Estimates from a network trained on simulations for materials that may not exist

## C₁₃H₇CdNaO₅ [P-1, triclinic]
ML-r²SCAN+rVV10 results
electron effective mass: 7 m₀

## In15At4C4Se15Br4Cl5 [Cmm2]
ML-r²SCAN+rVV10 results
electron effective mass: 0.4 m₀